Calculated results with some random noise added

1. monoclinic zirconium oxide (#14), pair made of Si at the Zr position and Ta at the Zr position: approximate HSE06 transition level above valence band (+2/+1) 0.38 eV
2. beta-silicon nitride (#176), Al at the Si position: approximate HSE06 transition level above valence band (0/-1) 0.84 eV
3. HfO2 (Pca21), Ta migration by the interstitial mechanism, polar orthorhombic, charge +2, unpaired electrons: 1: approximate r2SCAN (remark: r2SCAN's barrier changed by +0.33 eV from the smaller supercell to the larger, so it may not be converged in the cell's size) migration barrier (along [0 0 1]) 2.16 eV
4. silicon, pair made of a C interstitial and a C interstitial: approximate HSE06 binding energy (positive if they attract) (C_i(0) + C_i(0) → C_i–C_i(0)) 2.85 eV
5. gallium antimonide, pair made of Be at the Ga position and a Sb vacancy: approximate HSE06 (remark: v_Sb can rearrange into a lower defect) binding energy (positive if they attract) (Be_Ga(-1) + v_Sb(+1) + 2 h⁺ → Be_Ga–v_Sb(+2)) -0.12 eV
6. gallium(III) nitride, pair made of Ge at the Ga position and a N vacancy: approximate HSE06 binding energy (positive if they attract) (between neutral defects) 0.35 eV
7. 4H-silicon carbide (#186), pair made of B at the Si position and S at the C position: approximate HSE06 binding energy (positive if they attract) (B_Si(-1) + S_C(+2) → B_Si–S_C(+1)) 2.4 eV
8. gallium(III) arsenide, pair made of Cu at the Ga position and an As vacancy: approximate HSE06 (remark: v_As can rearrange into a lower defect) binding energy (positive if they attract) (Cu_Ga(0) + v_As(+1) → Cu_Ga–v_As(+1)) 1.58 eV
9. zinc telluride, pair made of a Te vacancy and a Te vacancy: approximate HSE06 (remark: v_Te–v_Te can rearrange into a lower defect) transition level above valence band (+2/0) 0.9 eV
10. 2H-tungsten diselenide, pair made of Nb at the W position and a W vacancy: approximate HSE06 binding energy (positive if they attract) (Nb_W(-1) + v_W(0) → Nb_W–v_W(-1)) 0.12 eV
11. tetragonal strontium titanium oxide, Ge diffusing interstitially, +4 charge state: approximate HSE06 migration barrier (in all three dimensions) 0.63 eV
12. quartz (silicon dioxide) (#154), pair made of B at the Si position and N at the O position: approximate HSE06 transition level above valence band (+1/0) 2.77 eV